Estimated by a model fitted to DFT

We ran ML-r2SCAN+rVV10 on a film of Na(110) on GeO2(100) (rutile type) (remark: this method failed a lab check: a work of adhesion's change between two substrates) and found that its work of separation is 1.43 J/m².

When Fd-3m LiZn(111) on I4/m Ti5Te4(110) is calculated with ML-r2SCAN+rVV10, the work of separation is 0.86 J/m².